Estimates, from a fitted model

IIRC the ML-estimated unit-cell parameter a of Hf2Ag0.09Pt2.91 (space group P4/nmm) is around 0.3894 nm.
IIRC the ML-estimated unit-cell parameter a of GdMg2Ag9 (space group P6_3/mmc) is around 0.5876 nm.